Estimates, from a fitted model

For each compound: ML-estimated highest phonon frequency [cm^-1]; ML-estimated linear expansion coefficient [ppm/K]; ML-estimated Young's modulus [GPa]
SrBi2Sc2O7, 697 9.4 130
Cu3NbSeS3, 425 11.4 66
In3.84B0.16O7, 840 8.9 160
Cs2NaMn(PN)6, 1079 14.0 80
CsMn2SbO6, 774 11.9 90
SrZnPdS4, 408 12.9 59
AsF3 (arsenic trifluoride), 686 36.2 17
Sr2NiSeO6 (C2/m), 788 12.6 120
ZrNF, 678 8.8 220
HfAl4W2O14, 922 5.5 290
Fe1.1Ni0.2SbPd0.8, 236 13.5 100
CaFeF4, 493 14.5 78
Co0.36Fe0.64N, 661 7.9 180
Cu2PdC2, 1177 12.9 120
rhombohedral ZnCrO2 (R-3m), 616 9.4 160
Sr2MgTeO6, 789 10.5 190